{"formula": "I4/mcm Ba3TiS5(001) on R-3m Al4C3(0001)", "xc": "ML-r²SCAN+rVV10 with HSE06 band edges", "VBO (film relative to the substrate) [eV]": -0.1}
{"formula": "P4/nmm SnO(001) on Pnna GeAsSe(001)", "xc": "ML-r²SCAN+rVV10 with HSE06 band edges", "VBO (film relative to the substrate) [eV]": 1.5}
{"formula": "I-42d CuBSe2(103) on I-4 InPS4(100)", "xc": "ML-r²SCAN+rVV10 with HSE06 band edges", "VBO (film relative to the substrate) [eV]": 1.5}
{"formula": "F-43m ZnSe (110) covered by Fm-3m BaO (100)", "xc": "ML-r²SCAN+rVV10 with HSE06 band edges", "VBO (film relative to the substrate) [eV]": 0.3}
{"formula": "Pnma BaI2 (101) covered by P4_2/mnm SnO2 (100), lattice match 2", "xc": "ML-r²SCAN+rVV10 with HSE06 band edges", "VBO (film relative to the substrate) [eV]": -2.0}
{"formula": "I-42d CaGeN2 (100) covered by Fm-3m RbF (100)", "xc": "ML-r²SCAN+rVV10 with HSE06 band edges", "VBO (film relative to the substrate) [eV]": -3.7}
{"formula": "P-3m1 SrMg2Sb2(0001) on Fddd RuAl2(001)", "xc": "ML-r²SCAN+rVV10 with HSE06 band edges", "VBO (film relative to the substrate) [eV]": -0.9}
{"formula": "C2/c Y2SiO5(10-1) on F-43m AlAs(110), fit 2", "xc": "ML-r²SCAN+rVV10 with HSE06 band edges", "VBO (film relative to the substrate) [eV]": -3.4}
{"formula": "P-43m Cu3TaSe4 (100) covered by Fm-3m PbS (110)", "xc": "ML-r²SCAN+rVV10 with HSE06 band edges", "VBO (film relative to the substrate) [eV]": 0.8}
{"formula": "Fd-3m Si (100) covered by Imma Ca3GeO (110)", "xc": "ML-r²SCAN+rVV10 with HSE06 band edges", "VBO (film relative to the substrate) [eV]": 0.7}
{"formula": "Aea2 Si2CN4 (100) covered by R-3m NaLuS2 (10-11)", "xc": "ML-r²SCAN+rVV10 with HSE06 band edges", "VBO (film relative to the substrate) [eV]": 0.9}
{"formula": "R3c BiFeO3 (11-20) covered by R-3m Bi2Te3 (0001)", "xc": "ML-r²SCAN+rVV10 with HSE06 band edges", "VBO (film relative to the substrate) [eV]": 1.4}
{"formula": "I4/mmm Sr2ZnN2 (001) covered by I4/mcm SrS2 (001)", "xc": "ML-r²SCAN+rVV10 with HSE06 band edges", "VBO (film relative to the substrate) [eV]": -1.3}
{"formula": "Fd-3m Si (100) covered by Cc Cu2GeS3 (010)", "xc": "ML-r²SCAN+rVV10 with HSE06 band edges", "VBO (film relative to the substrate) [eV]": 0.0}
{"formula": "P4/nmm LaCuOSe(101) on P63mc AlN(10-10)", "xc": "ML-r²SCAN+rVV10 with HSE06 band edges", "VBO (film relative to the substrate) [eV]": 2.0}
{"formula": "I4_1/amd ZrSiO4 (100) covered by Fm-3m ZrO2 (110)", "xc": "ML-r²SCAN+rVV10 with HSE06 band edges", "VBO (film relative to the substrate) [eV]": 0.8}